rhombohedral CuSCN (R3m), selenium-on-sulfur substitution by ML-HSE06 (remark: further charges may be stable) -> acceptor ionization energy (−/0) 2.43 eV
triclinic BaCd2Si3O9 (P-1), oxygen vacancy by ML-DD-RSH-CAM (remark: further charges may be stable) -> acceptor ionization energy (−/0) 6.66 eV